Surrogate-model predictions

We ran estimated HSE06 on Ba replacing a Hf atom paired with a Hf atom at an interstitial site in o-HfO2 (Pca21) and found that its energy released by the reaction Ba_Hf(-2) + Hf_i(-1) → Ba_Hf–Hf_i(-3) is 0.33 eV.
We ran ML-r2SCAN on Ba migration by the vacancy mechanism in SiC (P63mc) (4H, on Si's site, paired with a vacancy of Si, charge +2) and found that its migration barrier is 5.34 eV.